formula  space group  functional  remark  top zone-centre optical mode [cm⁻¹]
Cu6Ta2Lu2Sr3P16  I4/mmm  ML-r2SCAN+rVV10  without LO-TO splitting  447